# Output of a DFT surrogate for materials that may not exist (not calculations)

Within ML-r2SCAN+U, Rb2LiCu(CO3)(PO4) [P-1] is found to have a K$_{0}$ of 34.2 GPa. Within an ML model of the study of a defect (r2SCAN, against HSE06's band edges), N at the O position in Lu3 O6 Sc1 [Ia$\bar{3}$] (remark: further charges may be stable) is found to have an E$_{f}$(defect) at E$_{F}$ = (E$_{V}$ + E$_{C}$)/2 for the most favorable chemical potentials of 1.82 eV. Within ML-DFT-PBEsol, a Fe3 Ge2(10$\bar{1}$1) slab [R$\bar{3}$m] is found to have an E$_{vac}$ − E$_{F}$ of 4.78 eV. Within ML-r2SCAN with hybrid band edges, a Si channel with an a-Hf$_{0.7}$Sc$_{0.3}$O$_{1.85}$ dielectric (remark: a learned potential made the glass; this method failed a lab check) is found to have a conduction band offset (Hf$_{0.7}$Sc$_{0.3}$O$_{1.85}$ minus Si) of 1.53 eV. Cl4 Fr3 K1 [Cmmm] (at T = 300 K) was studied in ML-r2SCAN+rVV10, where its κ$_{L}$ (isotopically pure) equals 0.74 W m-1 K-1. Within ML-DFT (r2SCAN), La2(CN2)NI [Cmmm] is found to have a static dielectric constant κ of 16.2. Within ML-DFT (r2SCAN), Cs1 F5 S1 [Cc] is found to have a formation energy of -2.19 eV per atom. 1L SnSe contacted by VS$_{2}$ was studied in ML-r2SCAN+rVV10 with HSE06 band edges (remark: this method failed a lab check), where its n-type barrier height equals 1.51 eV. Within ML-DFT (r2SCAN), thio-LISICON Li$_{4}$GeS$_{4}$ is found to have a modulus of elasticity in shear of 17.9 GPa. Ho5 Li2 S4 Te6 Tl3 [P$\bar{1}$] was studied in ML-r2SCAN and r2SCAN+rVV10, where its static dielectric constant κ equals 21.5. Mn on In's site in Tl2In2Ga2Te9 [P-4] (in the growth that favours it most) was studied in ML-r2SCAN with HSE06 band edges (remark: further charges may be stable), where its formation energy for E$_{F}$ in the middle of the band gap equals 0.19 eV. a Nb1 Ni2 Pt1(100) slab [I4/mmm] was studied in ML-DFT (r2SCAN), where its surface energy γ equals 2.39 J/m^2. Within ML-r2SCAN with HSE06 band edges, 6H-SiC(0001) contacted by Ta$_{3}$Sn (remark: this method failed a lab check) is found to have an n-type barrier height of 0.61 eV. Within ML-DFT (r2SCAN), Mg2TiAu3 [P4/mmm] is found to have a K$_{0}$ of 105 GPa. Within ML-HSE06+SOC, the Mg$_{0.8125}$Hg$_{0.1875}$Te/Zn$_{0.1875}$Cd$_{0.6875}$Mg$_{0.125}$Te heterojunction on a (001) CdTe substrate (remark: this method failed a lab check) is found to have a CBO (Zn$_{0.1875}$Cd$_{0.6875}$Mg$_{0.125}$Te relative to Hg$_{0.1875}$Mg$_{0.8125}$Te) of -0.25 eV. Within ML-r2SCAN+rVV10, orthorhombic CsS(011)/fcc Cu(110), fit 2 (remark: this method failed a lab check) is found to have a work of separation (WoS) of 0.82 J/m^2. Within ML-r2SCAN+rVV10, Au(111)/Pd$_{2}$Si(11$\bar{2}$1) (Fe2P structure) (remark: this method failed a lab check) is found to have an interfacial cleavage energy of 2.47 J/m^2. Within ML-r2SCAN+rVV10 with HSE06 band edges, the tetragonal NbRu(110)/cubic Bi$_{4}$Si$_{3}$O$_{12}$(110) contact, fit 2 (remark: this method failed a lab check) is found to have an n-type barrier height of 2.04 eV. Within ML-DFT (r2SCAN), Ba1 F7 Ta1 [P$\bar{3}$c1] is found to have a conduction-band effective mass of 21.3 mₑ. amorphous Hf76Ge17Zn7 oxide was studied in ML-r2SCAN+rVV10 (remark: a learned potential made the glass), where its density equals 8.43 g/cc. Al1 Cr1 F6 In1 [C2] was studied in ML-hybrid DFT (HSE06), where its estimated band gap E$_{g}$ equals 3.90 eV. Within ML-DFT (r2SCAN), SrP2O6 [P212121] is found to have a clamped-ion dielectric permittivity ε(∞) of 2.53. Within ML-HSE06+SOC, In0.1875Al0.8125As0.4375P0.5625/Zn0.9375Mg0.0625S0.125Se0.875 on AlP(001) (remark: this method failed a lab check) is found to have a CBO (Zn$_{0.9375}$Mg$_{0.0625}$S$_{0.125}$Se$_{0.875}$ relative to In$_{0.1875}$Al$_{0.8125}$As$_{0.4375}$P$_{0.5625}$) of 0.23 eV. Within ML-r2SCAN+rVV10, melt-quenched amorphous B$_{0.57}$Si$_{0.43}$O$_{x}$N$_{y}$ (N/(N+O) = 0.64) (remark: a learned potential made the glass) is found to have a density of 2.39 g/cc.